According to ML-r2SCAN meta-GGA, Ti₃Sr on an a-HfSiO₄ substrate (remark: a learned potential made the glass) has a unrelaxed work of separation of 2.44 J/m².
At the ML-r2SCAN meta-GGA level, largely disordered NiTa on an a-Al₂O₃ substrate (remark: a learned potential made the glass) shows a unrelaxed work of separation of 3.26 J/m².
According to ML-r2SCAN meta-GGA, crystalline Hf3ZrN4 on amorphous HfSiO4 (remark: a learned potential made the glass) has a unrelaxed work of separation of 0.92 J/m².
According to ML-r2SCAN meta-GGA, Co₃Mn on an a-HfO₂ substrate, interfacial oxygen 2 nm⁻² (remark: a learned potential made the glass) has a unrelaxed work of separation of 2.43 J/m².
According to ML-r2SCAN meta-GGA, crystalline Hf₃WN₄ on an a-SiO₂ substrate (remark: a learned potential made the glass) has a unrelaxed work of separation of 0.59 J/m².
At the ML-r2SCAN meta-GGA level, crystalline Hf₃Zr on an a-HfSiO₄ substrate, interfacial oxygen 7 nm⁻² (remark: a learned potential made the glass) shows a unrelaxed work of separation of 1.91 J/m².
According to ML-r2SCAN meta-GGA, OsPt on an a-Al₂O₃ substrate (remark: a learned potential made the glass) has a unrelaxed work of separation of 1.35 J/m².
At the ML-r2SCAN meta-GGA level, Mo₃Lu on an a-Al₂O₃ substrate (remark: a learned potential made the glass) shows a unrelaxed work of separation of 2.92 J/m².
At the ML-r2SCAN meta-GGA level, Mo3Nb on amorphous HfSiO4 (remark: a learned potential made the glass) shows a unrelaxed work of separation of 1.81 J/m².
According to ML-r2SCAN meta-GGA, crystalline Ir3Rh on amorphous Al2O3 (remark: a learned potential made the glass) has a unrelaxed work of separation of 1.22 J/m².
According to ML-r2SCAN meta-GGA, largely disordered Ba₃Al on an a-Al₂O₃ substrate (remark: a learned potential made the glass) has a unrelaxed work of separation of 2.70 J/m².
According to ML-r2SCAN meta-GGA, largely disordered Mo₃Sr on an a-Al₂O₃ substrate, interfacial oxygen 4.5 nm⁻² (remark: a learned potential made the glass) has a unrelaxed work of separation of 2.64 J/m².
According to ML-r2SCAN meta-GGA, Os₃Ti on an a-HfO₂ substrate, interfacial oxygen 2 nm⁻² (remark: a learned potential made the glass) has a unrelaxed work of separation of 3.19 J/m².
At the ML-r2SCAN meta-GGA level, crystalline WN on amorphous ZrO2 with 4.5 O/nm² between them (remark: a learned potential made the glass) shows a unrelaxed work of separation of 4.22 J/m².
According to ML-r2SCAN meta-GGA, largely disordered Zr on amorphous Al2O3 with 7 O/nm² between them (remark: a learned potential made the glass) has a unrelaxed work of separation of 2.60 J/m².
At the ML-r2SCAN meta-GGA level, Ta₃Re on an a-HfO₂ substrate (remark: a learned potential made the glass) shows a unrelaxed work of separation of 3.41 J/m².
According to ML-r2SCAN meta-GGA, crystalline Be on an a-ZrO₂ substrate, interfacial oxygen 7 nm⁻² (remark: a learned potential made the glass) has a unrelaxed work of separation of 3.25 J/m².
According to ML-r2SCAN meta-GGA, crystalline AlV on an a-HfO₂ substrate (remark: a learned potential made the glass) has a unrelaxed work of separation of 2.51 J/m².
At the ML-r2SCAN meta-GGA level, largely disordered PdY on an a-ZrO₂ substrate (remark: a learned potential made the glass) shows a unrelaxed work of separation of 4.20 J/m².
At the ML-r2SCAN meta-GGA level, Ag3Mg on amorphous HfO2 (remark: a learned potential made the glass) shows a unrelaxed work of separation of 1.47 J/m².
According to ML-r2SCAN meta-GGA, Ca₃W on an a-HfO₂ substrate (remark: a learned potential made the glass) has a unrelaxed work of separation of 2.93 J/m².
At the ML-r2SCAN meta-GGA level, largely disordered HfPb on an a-HfSiO₄ substrate (remark: a learned potential made the glass) shows a unrelaxed work of separation of 1.17 J/m².
At the ML-r2SCAN meta-GGA level, TiLu on amorphous Al2O3 (remark: a learned potential made the glass) shows a unrelaxed work of separation of 4.04 J/m².
At the ML-r2SCAN meta-GGA level, PbRe on an a-HfO₂ substrate (remark: a learned potential made the glass) shows a unrelaxed work of separation of 0.23 J/m².
According to ML-r2SCAN meta-GGA, In₃Ru on an a-ZrO₂ substrate (remark: a learned potential made the glass) has a unrelaxed work of separation of 0.46 J/m².
At the ML-r2SCAN meta-GGA level, BiRu on an a-Al₂O₃ substrate (remark: a learned potential made the glass) shows a unrelaxed work of separation of 0.12 J/m².
At the ML-r2SCAN meta-GGA level, largely disordered SrTa on an a-HfO₂ substrate (remark: a learned potential made the glass) shows a unrelaxed work of separation of 3.20 J/m².
According to ML-r2SCAN meta-GGA, Pt₃Nb on an a-HfO₂ substrate, interfacial oxygen 2 nm⁻² (remark: a learned potential made the glass) has a unrelaxed work of separation of 3.01 J/m².
According to ML-r2SCAN meta-GGA, LaBe on amorphous Al2O3 (remark: a learned potential made the glass) has a unrelaxed work of separation of 2.98 J/m².
According to ML-r2SCAN meta-GGA, Ti3Cu on amorphous HfO2 (remark: a learned potential made the glass) has a unrelaxed work of separation of 3.75 J/m².
According to ML-r2SCAN meta-GGA, Mo3W on amorphous ZrO2 with 2 O/nm² between them (remark: a learned potential made the glass) has a unrelaxed work of separation of 3.15 J/m².
At the ML-r2SCAN meta-GGA level, Tc₃Sr on an a-HfO₂ substrate (remark: a learned potential made the glass) shows a unrelaxed work of separation of 2.47 J/m².